* Zr3Sc2Mn3 in R3m, rhombohedral: ML-DFT (r2SCAN) energy of cohesion 4.35 eV/atom
* Li4Pt2BiSb in P-4m2, tetragonal: ML-r²SCAN+rVV10 energy of cohesion 3.61 eV/atom
* Mn3CoIr12 in P4/mmm: ML-DFT (r2SCAN) energy of cohesion 6.38 eV/atom
* Ta7Ge in Pm-3: ML-DFT (r2SCAN) energy of cohesion 7.55 eV/atom
* Rb4HgAs2 in R-3m, rhombohedral: ML-r²SCAN+rVV10 energy of cohesion 2.01 eV/atom
* Sr2BiO2 in Cmce, orthorhombic: ML-DFT (r2SCAN) energy of cohesion 4.68 eV/atom
* La2SrAlO in P4/mmm: ML-r²SCAN+rVV10 energy of cohesion 4.83 eV/atom
* Sr2ScGeO5 in Cmc21: ML-DFT (r2SCAN) energy of cohesion 5.74 eV/atom
* Sc5CrGaFeAu8 in Amm2, orthorhombic: ML-DFT (r2SCAN) energy of cohesion 4.31 eV/atom
* Sr2AuSn8 in P4/mmm, tetragonal: ML-DFT (r2SCAN) energy of cohesion 3.26 eV/atom
* YRhCo2 in P4/mmm: ML-DFT (r2SCAN) energy of cohesion 4.86 eV/atom
* La11Zn4Si6 in C2/m, monoclinic: ML-DFT (r2SCAN) energy of cohesion 4.28 eV/atom
* Al2Te2S in P2_1/c, monoclinic: ML-r²SCAN+rVV10 energy of cohesion 3.83 eV/atom
* RhCu2Ga2 in P-3m1, trigonal: ML-DFT (r2SCAN) energy of cohesion 4.06 eV/atom
* GaGeAsSe in P3m1, trigonal: ML-r²SCAN+rVV10 energy of cohesion 3.57 eV/atom
* Hf3NbNi4 in Pmmm, orthorhombic: ML-DFT (r2SCAN) energy of cohesion 5.88 eV/atom
* C12H20N6O8Bi2Mn in C2/m: ML-r²SCAN+rVV10 energy of cohesion 4.50 eV/atom
* Ba2Ge in Fm-3m, cubic: ML-DFT (r2SCAN) energy of cohesion 3.21 eV/atom
* Rb2Ta3N4 in R-3m, rhombohedral: ML-DFT (r2SCAN) energy of cohesion 5.84 eV/atom
* Ni2W3O8 in Imm2, orthorhombic: ML-DFT (r2SCAN) energy of cohesion 6.13 eV/atom
* CaLa3CuSnO8 in P1, triclinic: ML-DFT (r2SCAN) energy of cohesion 6.03 eV/atom
* Sc3Zn9BiN7 in C2, monoclinic: ML-r²SCAN+rVV10 energy of cohesion 3.80 eV/atom
* Mg3Mn2TeO9 in P-3c1: ML-DFT (r2SCAN) energy of cohesion 4.84 eV/atom
* MnAl9Si2 in P-3m1, trigonal: ML-DFT (r2SCAN) energy of cohesion 3.72 eV/atom